CoSi [Fm-3m], (210) surface by ML-DFT (r2SCAN) => WF 4.80 eV